Cd4TlBiAs4 [P2/m] was studied in ML-DFT (r2SCAN), where its bulk modulus equals 47 GPa.
two-layer Cu₂Se₅ was studied in ML-r2SCAN+rVV10 (remark: this method failed a lab check), where its interlayer separation energy equals 0.41 J/m².